Q: What does ML-r2SCAN meta-GGA give for β-Ga2O3(100) covered by ZrSi?
A: The interfacial energy σ is -1.9 J m⁻².

Q: What does ML-r2SCAN meta-GGA give for ZnO(000-1) covered by ZrSi?
A: The interfacial energy σ is -2.3 J m⁻².

Q: What does ML-r2SCAN meta-GGA give for AlGaAs2(110) covered by Ca2In?
A: The interfacial energy σ is -0.9 J m⁻².

Q: What does ML-r2SCAN meta-GGA give for GaSb(100) covered by V3Pd?
A: The interfacial energy σ is 0.7 J m⁻².

Q: What does ML-r2SCAN meta-GGA give for InAlP2(110) covered by Ag3Sb?
A: The interfacial energy σ is 0.7 J m⁻².

Task: estimate the ML-r2SCAN meta-GGA result for WC on BAs(001).
Answer: interfacial energy σ 2.7 J m⁻²

Q: What does ML-r2SCAN meta-GGA give for CdTe(001) covered by ScCo?
A: The interfacial energy σ is 0.1 J m⁻².

Q: What does ML-r2SCAN meta-GGA give for Ga2AsP(001) covered by Be5Au?
A: The interfacial energy σ is 0.9 J m⁻².

Q: What does ML-r2SCAN meta-GGA give for AlP(110) covered by ErGa2?
A: The interfacial energy σ is 0.5 J m⁻².

Task: estimate the ML-r2SCAN meta-GGA result for CdSe(0001) covered by VNi3.
Answer: interfacial energy σ 1.0 J m⁻²

Q: What does ML-r2SCAN meta-GGA give for AlSb(001) covered by ZrAg?
A: The interfacial energy σ is 0.0 J m⁻².

Task: estimate the ML-r2SCAN meta-GGA result for Cu3Se2 on Si(001), with segregated Sn.
Answer: interfacial energy σ 0.4 J m⁻²

Q: What does ML-r2SCAN meta-GGA give for GaN(0001) covered by MoNi4?
A: The interfacial energy σ is 2.1 J m⁻².

Task: estimate the ML-r2SCAN meta-GGA result for InAlP2(110) covered by Ta.
Answer: interfacial energy σ -0.1 J m⁻²

Task: estimate the ML-r2SCAN meta-GGA result for β-Ga2O3(100) covered by NiSi2.
Answer: interfacial energy σ 0.5 J m⁻²

Q: What does ML-r2SCAN meta-GGA give for Si(100) covered by Ni3Sn4?
A: The interfacial energy σ is 0.7 J m⁻².

Task: estimate the ML-r2SCAN meta-GGA result for AlGaAs2(110) covered by Pt2Ga3.
Answer: interfacial energy σ 0.8 J m⁻²

Q: What does ML-r2SCAN meta-GGA give for GaAs(100) covered by Ni4B3?
A: The interfacial energy σ is 1.4 J m⁻².

Q: What does ML-r2SCAN meta-GGA give for 6H-SiC(0001) covered by ScGa?
A: The interfacial energy σ is 1.4 J m⁻².

Task: estimate the ML-r2SCAN meta-GGA result for InGaP2(110) covered by Y2In.
Answer: interfacial energy σ -1.7 J m⁻²

Task: estimate the ML-r2SCAN meta-GGA result for GaP(100) covered by FeCo2Si.
Answer: interfacial energy σ 2.0 J m⁻²

Q: What does ML-r2SCAN meta-GGA give for AlGaN2(10-10) covered by V2Ga5?
A: The interfacial energy σ is 1.8 J m⁻².

Task: estimate the ML-r2SCAN meta-GGA result for Pt3Si on β-Ga2O3(001).
Answer: interfacial energy σ 1.1 J m⁻²

Task: estimate the ML-r2SCAN meta-GGA result for AlGaN2(10-10) covered by Zr3Au.
Answer: interfacial energy σ -0.5 J m⁻²

Task: estimate the ML-r2SCAN meta-GGA result for GaP(100) covered by ZrGe2.
Answer: interfacial energy σ 0.2 J m⁻²

Task: estimate the ML-r2SCAN meta-GGA result for c-BN(001) covered by Er3Si5.
Answer: interfacial energy σ 2.9 J m⁻²

Q: What does ML-r2SCAN meta-GGA give for Si(111) covered by RhSb?
A: The interfacial energy σ is -0.1 J m⁻².

Q: What does ML-r2SCAN meta-GGA give for β-Ga2O3(-201) covered by Cr?
A: The interfacial energy σ is 0.8 J m⁻².

Q: What does ML-r2SCAN meta-GGA give for SiGe(110) covered by Ta2Ni?
A: The interfacial energy σ is 0.5 J m⁻².

Q: What does ML-r2SCAN meta-GGA give for SiGe(110) covered by YC2?
A: The interfacial energy σ is 0.1 J m⁻².

Q: What does ML-r2SCAN meta-GGA give for β-Ga2O3(100) covered by Ti5Ge3?
A: The interfacial energy σ is -1.8 J m⁻².

Q: What does ML-r2SCAN meta-GGA give for diamond(111) covered by TaIr?
A: The interfacial energy σ is 3.6 J m⁻².